{"formula": "GePdNb", "sg": "I4/mmm, tetragonal", "xc": "ML-r2SCAN meta-GGA", "predicted SOC-corrected band gap [eV]": 0.00}
{"formula": "La18TiMn2Ir9", "sg": "Pm, monoclinic", "xc": "ML-r2SCAN meta-GGA", "predicted SOC-corrected band gap [eV]": 0.00}